| formula | symmetry | system | functional | remark | result |
|---|---|---|---|---|---|
| K2HgO2(001) [I4/mmm]/Cs2Se3(010) [Cmc2_1] | - | - | ML-r²SCAN+rVV10 | this method failed a lab check | work of separation 0.30 J/m² |
| Mo3Os on ZnO(000-1) | - | - | ML-r2SCAN | - | interface energy 0.54 J/m² |
| monolayer WSe2 on AuIn2(111) | - | - | ML-r²SCAN+rVV10 with HSE06 band edges | this method failed a lab check | electron barrier 0.74 eV |
| Sr2Zn(BS3)2 | C2/m | (001) surface, from the bulk band edges | ML-r²SCAN+U | - | ionization potential 5.69 eV |